Estimates, from a fitted model

# ML-estimated bandgap [eV]; ML-estimated energy of formation [eV/atom]; ML-estimated melting point T_m [K]
Mn0.19TePb0.81, 0.47, -0.37, 1060
Nd(InO2)3, 3.17, -2.38, 2155
Sc5Pb2IO9 (Pnn2, No. 34), 3.37, -3.04, 1910
Ge2SiAg4S6Se2, 2.20, -0.41, 1004
Sr2W0.94S0.06O5, 3.89, -2.92, 1926
CsPSe2, 2.05, -0.71, 741
SrNd3WBr3O7, 3.57, -3.04, 1673
YPO3 (Pnma, No. 62), 5.69, -3.20, 1538
AsPMg, 1.67, -0.47, 1082
CsSnBr1.7Cl1.3, 2.17, -1.48, 662
Ba4Pd0.18Sn2.82Se9Cl2, 1.66, -1.48, 1175
V4Nb3PbO12, 0.30, -2.57, 1831
CsC2N3, 5.47, -0.13, 564
CdGaAgTe3, 1.23, -0.37, 1032
K5P5O12, 6.05, -2.42, 829
Cd0.8Mg0.2Se, 2.16, -0.86, 1443
Ga2SnPbSe6, 1.69, -0.59, 989
SmAgSnSe4, 1.15, -0.99, 1175
Y2CN2O2, 4.76, -2.37, 2065
In0.01Ga0.99P, 2.26, -0.52, 1640
Ba3Er2(PSe4)4, 2.17, -1.15, 1183
Al0.08In0.92P, 1.55, -0.37, 1268
CuBr1.9Cl0.1 (Ibam, No. 72), 1.58, -0.48, 569
CsRbP0.5Se8S1.5, 2.01, -0.47, 654
Rb2AgP0.5As0.5S4, 2.27, -0.81, 863
Na3Zn(FeO2)5, 1.88, -1.79, 1458
Ni3Li2(SnSe4)2, 0.65, -0.59, 1001
Mg4Te6Cl6O13, 4.27, -1.68, 883
Bi1.1Cu1.1Se1.9, 0.66, -0.29, 891
BaNd2MnSe5, 1.54, -1.90, 1657
Cs2TaCu0.25Ag0.75Se4, 2.24, -1.06, 1084
CuInSe1.44S0.56, 1.10, -0.54, 1198